Machine-learning estimates, not calculations

{"compound": "monoclinic HfO2", "space_group": "P21/c", "system": "Ca_Hf substitutional defect directly beside Te substituting for O", "method": "ML-predicted HSE06", "binding energy for Ca_Hf(-2) + Te_O(0) → Ca_Hf–Te_O(-2) [eV]": 0.59}
{"compound": "β-Ga2O3", "system": "arsenic replacing an oxygen atom paired with a chromium interstitial", "method": "ML-estimated HSE06", "Fermi-level-dependent binding energy at the host's own trapped hole's level [eV]": -3.02}
{"compound": "zinc-blende GaAs", "space_group": "F-43m", "system": "F on As's site next to interstitial vanadium (V, which isn't a vacancy)", "method": "estimated DFT-HSE06", "binding energy (positive if they attract) (F_As(0) + vanadium_i(0) → F_As–vanadium_i(0)) [eV]": 1.5}
{"compound": "quartz-type GeO2", "system": "nearest-neighbor pair of a Zn_Ge substitution and tungsten on the germanium site", "method": "ML-estimated HSE06", "binding energy associated with W_Ge(+2) + Zn_Ge(-2) → W_Ge–Zn_Ge(0) [eV]": 3.31}